Predictions of a model fitted to DFT for real and hypothetical materials

When VSrB2Se6 in Cccm is calculated with ML-r2SCAN+rVV10 and r2SCAN, the strongest infrared line's intensity is 1047 km/mol. We ran ML-r2SCAN+rVV10 and r2SCAN on YAcO3 in Cmcm and found that its strongest infrared line's intensity is 1108 km/mol. When Nd4SiGeC2O14 in Cmcm is calculated with ML-r2SCAN, the strongest infrared line's intensity is 3227 km/mol. We ran ML-r2SCAN+rVV10 and r2SCAN on RbKTe2 in Pmma and found that its strongest infrared line's intensity is 82 km/mol. We ran ML-r2SCAN+rVV10 and r2SCAN on Bi2SeS2 in P321 and found that its strongest infrared line's intensity is 1367 km/mol. When RhMnSb in F-43m is calculated with ML-r2SCAN, the strongest infrared line's intensity is 778 km/mol. When SnPb15S17 in Pmm2 is calculated with ML-r2SCAN+rVV10 and r2SCAN, the strongest infrared line's intensity is 4791 km/mol. When BiLiSe2 in R-3m is calculated with ML-r2SCAN+rVV10 and r2SCAN, the strongest infrared line's intensity is 1398 km/mol.